A fitted model's guesses for possibly hypothetical materials:

Within ML-r2SCAN with hybrid band edges, an a-Si0.8Tm0.2O1.9/gallium nitride stack (remark: a learned potential made the glass; this method failed a lab check; 4f levels left out) is found to have an electron barrier of 3.56 eV.
Within ML-r2SCAN+rVV10, La2OF4 (Pmma) is found to have a formation energy of -3.92 eV per atom.
Within ML-r²SCAN, NiGa on c-BN(110) is found to have an interface energy of 3.67 J/m².
Within ML-r2SCAN+rVV10 with HSE06 band edges, a Si-for-As substitution in Sr4As2O (I4/mmm) (remark: further charges may be stable) is found to have a transition level above valence band (0/-1) of 0.81 eV.
A Ge-site vacancy in NaLi3GeO4 (I41/a) was studied in ML-r2SCAN with HSE06 band edges (remark: further charges may be stable), where its transition level above valence band (+1/0) equals 2.03 eV.
Within ML-r²SCAN, TaV2 on InGaP2(001) is found to have an interface energy of -0.37 J/m².
Ca8Au3Si12 (Amm2) was studied in ML-r²SCAN, where its estimated band gap equals 0.00 eV.
Within ML-HSE06+SOC, In0.1875Al0.5Ga0.3125N/In0.125Al0.5625Ga0.3125N grown on GaN(0001) (remark: this method failed a lab check) is found to have an electron barrier from the first layer into the second of 0.25 eV.